AlAu₄GaPt₂ (P-6m2) by ML-r2SCAN => shear wave velocity 1.4 km s⁻¹
Al₂MgZn₄ (I4/mmm) by ML-r2SCAN => shear wave velocity 2.3 km s⁻¹
Al₃Ge₂RhYb₃ (P-62m) by ML-r2SCAN => shear wave velocity 2.8 km s⁻¹
Bi₂LaRh₂ (Pmmn) by ML-r2SCAN => shear wave velocity 1.5 km s⁻¹
AlFeO₁₉Ti₈ (C2/m) by ML-r²SCAN+U => shear wave velocity 4.8 km s⁻¹
Ni₂Rh₃V (Fd-3m) by ML-r2SCAN => shear wave velocity 3.3 km s⁻¹
In₄LiS₁₀Ti₃ (I4/mmm) by ML-r2SCAN => shear wave velocity 2.8 km s⁻¹
ReSiSn (P-62m) by ML-r2SCAN => shear wave velocity 2.9 km s⁻¹
Co₈Hf₃P₈Sc (Cm) by ML-r2SCAN => shear wave velocity 3.6 km s⁻¹
TlGaS2 (R-3m) by ML-r²SCAN+rVV10 => shear wave velocity 2.0 km s⁻¹
La3Ni8Nb (R3m) by ML-r2SCAN => shear wave velocity 2.0 km s⁻¹
Al₅As₁₀Co₃Mn₂Sr₅ (I-4m2) by ML-r2SCAN => shear wave velocity 2.7 km s⁻¹
BaCa₈Sr₄ (C2/m) by ML-r2SCAN => shear wave velocity 1.7 km s⁻¹
Al₃YZn₄ (C2/m) by ML-r2SCAN => shear wave velocity 3.0 km s⁻¹
Pt₃Se₄ (Fd-3m) by ML-r2SCAN => shear wave velocity 1.7 km s⁻¹
CdO₁₂P₄Zn (C2/c) by ML-r²SCAN+U => shear wave velocity 3.0 km s⁻¹